Surrogate-model predictions

ML-r2SCAN+rVV10 predicts that a film of monoclinic Pt3Si(10-1) on cubic LaPb3(110) has a work of separation of 2.57 J/m². ML-r2SCAN+rVV10 predicts that a film of tetragonal Zr3Ge(100) on B2 VTc(100) has a work of separation of 4.81 J/m². ML-r2SCAN+rVV10 gives a film of L12 HfIr3(111) on tetragonal NiF2(101) (remark: this method failed a lab check: work of separation) a work of separation of 1.67 J/m². ML-r2SCAN+rVV10 gives a film of rhombohedral InSe(0001) on cubic TlBr(110) a work of separation of 0.26 J/m². ML-r2SCAN+rVV10 gives a film of cubic RhSi(110) on cubic SrMg(110) a work of separation of 2.29 J/m². ML-r2SCAN+rVV10 predicts that a film of CsCl-type LiTl(100) on cubic TmAu(100) has a work of separation of 2.25 J/m². ML-r2SCAN+rVV10 predicts that Rh(111) on LiGaO2(100) (β-NaFeO2 type) (remark: this method failed a lab check: a work of adhesion's change between two substrates) has a work of separation of 2.07 J/m². ML-r2SCAN+rVV10 gives a film of trigonal GeO2(10-10) on rhombohedral CaPtF6(01-12) a work of separation of 1.49 J/m². ML-r2SCAN+rVV10 gives Ba(110) on RhSi(110) (FeSi type) (remark: this method has passed no lab check, and failed one on pairs that react) a work of separation of 2.07 J/m². ML-r2SCAN+rVV10 predicts that a film of tetragonal Hf3Si2(110) on cubic Fe(100) has a work of separation of 4.73 J/m². ML-r2SCAN+rVV10 gives P6/mmm LaZn5(10-10) on P-6m2 TaN(10-10) a work of separation of 2.21 J/m². ML-r2SCAN+rVV10 gives a film of cubic LiZn(111) on tetragonal Dy2O2Te(101) (remark: this method failed a lab check: work of separation) a work of separation of 1.06 J/m². ML-r2SCAN+rVV10 predicts that Pd(111) on YSi(111) (CrB type) (remark: this method has passed no lab check, and failed one on pairs that react) has a work of separation of 3.7 J/m². ML-r2SCAN+rVV10 gives a film of zinc-blende BeTe(110) on rhombohedral B(11-20) a work of separation of 1.2 J/m². ML-r2SCAN+rVV10 gives a film of tetragonal Ga2Te5(100) on rhombohedral RbYS2(0001) a work of separation of 0.29 J/m². ML-r2SCAN+rVV10 predicts that Pd(111) on RuB2(210) (ruthenium diboride type) (remark: this method has passed no lab check, and failed one on pairs that react) has a work of separation of 3.96 J/m².